{"compound": "amorphous Ti0.6Al0.4O1.8 on GaN", "method": "ML-r²SCAN with hybrid band edges", "remark": "a learned potential made the glass; this method failed a lab check", "electron barrier [eV]": 1.09}
{"compound": "Si₃Ge–a-Ta₀.₈B₀.₂O₂.₃ interface", "method": "ML-r²SCAN with hybrid band edges", "remark": "a learned potential made the glass; this method failed a lab check", "electron barrier [eV]": 0.83}
{"compound": "amorphous Ta1O2.14N0.24 on GaN", "method": "ML-r²SCAN with hybrid band edges", "remark": "a learned potential made the glass; this method failed a lab check", "electron barrier [eV]": 1.03}
{"compound": "amorphous Zr0.7P0.3O2.15 on GaN", "method": "ML-r²SCAN with hybrid band edges", "remark": "a learned potential made the glass; this method failed a lab check", "electron barrier [eV]": 2.21}
{"compound": "4H-SiC–a-Si₀.₈Zr₀.₂O₂ interface", "method": "ML-r²SCAN with hybrid band edges", "remark": "a learned potential made the glass; this method failed a lab check", "electron barrier [eV]": 2.38}
{"compound": "Ge–a-TaYO₄ interface", "method": "ML-r²SCAN with hybrid band edges", "remark": "a learned potential made the glass; this method failed a lab check", "electron barrier [eV]": 2.25}
{"compound": "1L-WS₂–a-Ga₀.₇In₀.₃O₁.₅ interface", "method": "ML-r²SCAN with hybrid band edges", "remark": "a learned potential made the glass; this method failed a lab check", "electron barrier [eV]": -0.81}
{"compound": "amorphous B0.7Hf0.3O1.65 on monolayer MoS2", "method": "ML-r²SCAN with hybrid band edges", "remark": "a learned potential made the glass; this method failed a lab check", "electron barrier [eV]": 2.84}
{"compound": "GaN–a-Ta₀.₉Hf₀.₁O₁.₅₅ interface", "method": "ML-r²SCAN with hybrid band edges", "remark": "a learned potential made the glass; this method failed a lab check", "electron barrier [eV]": 1.12}
{"compound": "1L-MoS₂–a-Si₀.₇Sm₀.₃O₁.₁₃N₀.₄₈ interface", "method": "ML-r²SCAN with hybrid band edges", "remark": "a learned potential made the glass; this method failed a lab check; 4f levels left out", "electron barrier [eV]": 2.58}
{"compound": "1L-WSe₂–a-La₀.₆Si₀.₄O₁.₇ interface", "method": "ML-r²SCAN with hybrid band edges", "remark": "a learned potential made the glass; this method failed a lab check", "electron barrier [eV]": 2.79}
{"compound": "Si–a-Nd₀.₆Sc₀.₄O₁.₂₉N₀.₁₄ interface", "method": "ML-r²SCAN with hybrid band edges", "remark": "a learned potential made the glass; this method failed a lab check; 4f levels left out", "electron barrier [eV]": 1.51}
{"compound": "Si–a-DyLaO₃ interface", "method": "ML-r²SCAN with hybrid band edges", "remark": "a learned potential made the glass; this method failed a lab check; 4f levels left out", "electron barrier [eV]": 1.67}
{"compound": "amorphous Ba0.8Ga0.2O0.8N0.2 on monolayer MoS2", "method": "ML-r²SCAN with hybrid band edges", "remark": "a learned potential made the glass; this method failed a lab check", "electron barrier [eV]": 1.88}
{"compound": "AlGaAs₂–a-ErLuO₃ interface", "method": "ML-r²SCAN with hybrid band edges", "remark": "a learned potential made the glass; this method failed a lab check; 4f levels left out", "electron barrier [eV]": 1.12}
{"compound": "GaN–a-Ge₀.₆Mg₀.₄O₁.₆ interface", "method": "ML-r²SCAN with hybrid band edges", "remark": "a learned potential made the glass; this method failed a lab check", "electron barrier [eV]": 1.20}
{"compound": "GaSb–a-Pr₀.₇Si₀.₃O₁.₆₅ interface", "method": "ML-r²SCAN with hybrid band edges", "remark": "a learned potential made the glass; this method failed a lab check; 4f levels left out", "electron barrier [eV]": 2.62}
{"compound": "InAs–a-Hf₀.₈Be₀.₂O₁.₈ interface", "method": "ML-r²SCAN with hybrid band edges", "remark": "a learned potential made the glass; this method failed a lab check", "electron barrier [eV]": 3.53}
{"compound": "GaP–a-Sc₂O₃ interface", "method": "ML-r²SCAN with hybrid band edges", "remark": "a learned potential made the glass; this method failed a lab check", "electron barrier [eV]": 1.32}
{"compound": "GaN–a-Hf₀.₈Dy₀.₂O₁.₉ interface", "method": "ML-r²SCAN with hybrid band edges", "remark": "a learned potential made the glass; this method failed a lab check; 4f levels left out", "electron barrier [eV]": 1.82}
{"compound": "SiGe–a-Mg₀.₈Ge₀.₂O₁.₂ interface", "method": "ML-r²SCAN with hybrid band edges", "remark": "a learned potential made the glass; this method failed a lab check", "electron barrier [eV]": 1.48}
{"compound": "SiGe–a-La₀.₈Al₀.₂O₁.₅ interface", "method": "ML-r²SCAN with hybrid band edges", "remark": "a learned potential made the glass; this method failed a lab check", "electron barrier [eV]": 2.38}
{"compound": "1L-WS₂–a-Dy₂O₃ interface", "method": "ML-r²SCAN with hybrid band edges", "remark": "a learned potential made the glass; this method failed a lab check; 4f levels left out", "electron barrier [eV]": 2.91}
{"compound": "InGaAs₂–a-La₀.₉Mg₀.₁O₁.₄₅ interface", "method": "ML-r²SCAN with hybrid band edges", "remark": "a learned potential made the glass; this method failed a lab check", "electron barrier [eV]": 2.76}
{"compound": "amorphous Ta0.7Ti0.3O2.35 on Ge", "method": "ML-r²SCAN with hybrid band edges", "remark": "a learned potential made the glass; this method failed a lab check", "electron barrier [eV]": 1.43}
{"compound": "GaN–a-Ta₀.₈Ti₀.₂O₂.₄ interface", "method": "ML-r²SCAN with hybrid band edges", "remark": "a learned potential made the glass; this method failed a lab check", "electron barrier [eV]": 1.10}
{"compound": "GaN–a-Ge₀.₉Ta₀.₁O₂.₀₅ interface", "method": "ML-r²SCAN with hybrid band edges", "remark": "a learned potential made the glass; this method failed a lab check", "electron barrier [eV]": 1.10}
{"compound": "GaN–a-GaLuO₃ interface", "method": "ML-r²SCAN with hybrid band edges", "remark": "a learned potential made the glass; this method failed a lab check", "electron barrier [eV]": 0.92}
{"compound": "Ge–a-Mg₂Ga₂O₅ interface", "method": "ML-r²SCAN with hybrid band edges", "remark": "a learned potential made the glass; this method failed a lab check", "electron barrier [eV]": 1.24}
{"compound": "1L-MoTe₂–a-Ta₀.₇Mg₀.₃O₂.₀₅ interface", "method": "ML-r²SCAN with hybrid band edges", "remark": "a learned potential made the glass; this method failed a lab check", "electron barrier [eV]": 1.10}
{"compound": "amorphous Sc0.8Er0.2O1.5 on Si", "method": "ML-r²SCAN with hybrid band edges", "remark": "a learned potential made the glass; this method failed a lab check; 4f levels left out", "electron barrier [eV]": 1.62}
{"compound": "GaN–a-Ga₀.₇Mg₀.₃O₁.₁₆N₀.₁₃ interface", "method": "ML-r²SCAN with hybrid band edges", "remark": "a learned potential made the glass; this method failed a lab check", "electron barrier [eV]": 0.42}